Estimates for ideal, clean interfaces

1. cubic Fe4N(111)/rhombohedral TlSbTe2(0001): ML-estimated r2SCAN+rVV10 (remark: this method failed a lab check: work of separation) separation work 0.7 J/m²